Estimates, from a fitted model

Table. ML-estimated band gap [electronvolts].
SeIrO, 0.87
Rb8.94Cs0.06In13S24, 2.97
Bi1.6Lu0.4Te3 (space group R-3m), 0.27
Ga1 Lu1 Rb2 Se4, 2.57
S1 Sb1 Sc1 Se2, 0.99
Rb5Li6B10.9Al0.1O22, 6.42
Cu1 Eu1 O3 Sm1, 1.86
Rb2Pd0.1Pt0.9I6, 1.21
Mg0.92Be0.08O, 7.68
Cs3Al2CoCl11, 4.01
Eu1 Li2 Pb1 S4, 1.68
Cd1 S4 Tb2 (space group Fd-3m), 2.41
Sb1.3Sc0.7Te3, 0.41
SrSc3V3O13, 3.06
Y2HgSe4, 1.30
Eu1 Ni2 Se4 Sn1, 0.86
Cs3 F1 Mo1 O4 (space group P4/nmm), 4.43
Cs3 Ga3 Ge7 Se20, 2.27
Mg3Sb0.96Bi0.04N, 0.93
Ga2 Li1 Pd3 Rb1 Se7, 1.41
TiSe1.95S0.05, 0.08
Te0.13Se0.87, 1.59
As1 O1 P1, 2.42
Cd0.2Sr0.8ZnSO, 3.25